Machine-learning estimates for real and hypothetical materials.

According to ML-r²SCAN with hybrid band edges, GaN covered by Zr0.6Ca0.4O1.6 (remark: a learned potential made the glass; this method failed a lab check) has an electron tunneling barrier of 1.67 eV.

According to ML-r²SCAN with hybrid band edges, amorphous Ge0.8Sc0.2O1.9 on GaN (remark: a learned potential made the glass; this method failed a lab check) has an electron tunneling barrier of 1.20 eV.

At the ML-r²SCAN with hybrid band edges level, ML WSe2 covered by B2Ba2O5 (remark: a learned potential made the glass; this method failed a lab check) shows an electron tunneling barrier of 2.97 eV.

At the ML-r²SCAN with hybrid band edges level, 4H-SiC covered by Mg0.5Ta0.5O1.93N0.21 (remark: a learned potential made the glass; this method failed a lab check) shows an electron tunneling barrier of 0.40 eV.

According to ML-r²SCAN with hybrid band edges, amorphous AlNbO4 on Si (remark: a learned potential made the glass; this method failed a lab check) has an electron tunneling barrier of 0.45 eV.

At the ML-r²SCAN with hybrid band edges level, amorphous Hf0.6Ga0.4O1.1N0.47 on GaN (remark: a learned potential made the glass; this method failed a lab check) shows an electron tunneling barrier of 1.08 eV.

According to ML-r²SCAN with hybrid band edges, Ge covered by Sr0.7Ga0.3O1.15 (remark: a learned potential made the glass; this method failed a lab check) has an electron tunneling barrier of 1.80 eV.

According to ML-r²SCAN with hybrid band edges, amorphous Ti1O1.22N0.52 on monolayer WSe2 (remark: a learned potential made the glass; this method failed a lab check) has an electron tunneling barrier of -0.33 eV.